Properties predicted by machine learning:

| formula | symmetry | method | formation energy with SOC [eV atom⁻¹] |
|---|---|---|---|
| Nb3PSe3 | P63/m | ML-r2SCAN | -1.06 |
| NSSeTa2 | P3m1 | ML-r2SCAN+rVV10 | -1.15 |
| AgAsIrSe4 | Imma | ML-r2SCAN | -0.21 |
| Cu4Ag3Au2 | C2/m | ML-r2SCAN | 0.01 |
| Ni12SnV3 | P4/mmm | ML-r2SCAN | -0.16 |
| CoCu3La8Pd6Zn2 | Fmmm | ML-r2SCAN | -0.52 |
| NbRhGe | F-43m | ML-r2SCAN | -0.68 |
| BiSn2Y4 | R-3m | ML-r2SCAN | -0.81 |
| Al5Fe30Ga3Ge2 | P31m | ML-r2SCAN | -0.07 |
| GaO5PbSr | C2/c | ML-r2SCAN | -1.78 |
| Ag6Ga5Ni9Pt39 | P3 | ML-r2SCAN | -0.21 |
| CsO6PtSe | P312 | ML-r2SCAN | -0.85 |